* Mg6Sn15Ir4Pt3 [P4/mmm]: ML-r2SCAN meta-GGA energy by which FM order is favored over the best competing order 0 meV per magnetic atom
* LiGeZn<sub>4</sub>Se<sub>8</sub> [F-43m, No. 216]: ML-r2SCAN meta-GGA (remark: probably metallic, and in good metals electrons carry most of the heat) minimum lattice thermal conductivity 0.504 W/(m K)
* KMgBr3 [P63/mmc]: ML-r²SCAN+rVV10 conduction-band effective mass parallel to the ab plane 0.32 m₀
* Pd<sub>2</sub>Cu<sub>5</sub> [Cmmm, No. 65]: ML-r2SCAN meta-GGA elastic tensor component C<sub>44</sub> 84.7 GPa